Machine-learning estimates, not calculations

{"formula": "Pm-3m NiAl(110) on P-3m1 Ta2C(10-10)", "xc": "ML-estimated r2SCAN+rVV10", "work of separation (WoS) [J/m^2]": 4.3}
{"formula": "film of orthorhombic Na2S5(110) on cubic Rb2Se(110)", "xc": "ML-estimated r2SCAN+rVV10", "work of separation (WoS) [J/m^2]": 0.5}
{"formula": "I41md TaAs(101) on P63/mmc Ti2GaC(10-10)", "xc": "ML-estimated r2SCAN+rVV10", "work of separation (WoS) [J/m^2]": 1.9}
{"formula": "R-3m PdCoO2(0001) on I4/mmm Pa(101)", "xc": "ML-estimated r2SCAN+rVV10", "work of separation (WoS) [J/m^2]": 6.1}
{"formula": "film of cubic YNiBi(100) on rhombohedral Ca2AsI(10-14)", "xc": "ML-estimated r2SCAN+rVV10", "work of separation (WoS) [J/m^2]": 1.5}
{"formula": "Pt(111) on Bi2O3(010) (bismite structure)", "xc": "ML-estimated r2SCAN+rVV10", "remark": "this method failed a lab check: a work of adhesion's change between two substrates", "interfacial cleavage energy [J/m^2]": 1}
{"formula": "film of fcc Ag(111) on cubic CuI(111)B", "xc": "ML-estimated r2SCAN+rVV10", "remark": "this method failed a lab check: work of separation", "work of separation (WoS) [J/m^2]": 0.6}
{"formula": "film of rock-salt NaI(100) on tetragonal RbAlF4(001)", "xc": "ML-estimated r2SCAN+rVV10", "work of separation (WoS) [J/m^2]": 0.1}
{"formula": "film of Td-TaIrTe4(001) on rhombohedral Ni3Se2(01-12)", "xc": "ML-estimated r2SCAN+rVV10", "work of separation (WoS) [J/m^2]": 0.3}
{"formula": "Fm-3m TaC(100) on Pmn21 Cu3PSe4(110)", "xc": "ML-estimated r2SCAN+rVV10", "remark": "this method failed a lab check: work of separation", "work of separation (WoS) [J/m^2]": 0.7}
{"formula": "film of orthorhombic Ag3Sn(100) on cubic Tl2PtCl6(111)", "xc": "ML-estimated r2SCAN+rVV10", "remark": "this method failed a lab check: work of separation", "work of separation (WoS) [J/m^2]": 0.6}
{"formula": "Pm-3m YbIn(110) on Pm-3m YbHg(100)", "xc": "ML-estimated r2SCAN+rVV10", "work of separation (WoS) [J/m^2]": 1.9}